# Neural-network predictions for materials that may not exist (not simulated directly)

compound	space group	theory	predicted energy band gap [eV]
Ca6Cd2O	C2/m	ML-r²SCAN+rVV10	0.0
rhombohedral BaIrPd₂In₄ intermetallic	R3̄m, No. 166	ML-r2SCAN meta-GGA	0.0
trigonal TaCrGeC	P3̄m1, No. 164	ML-r2SCAN meta-GGA	0.0
orthorhombic AgAsS	Cccm, No. 66	ML-r²SCAN+rVV10	0.0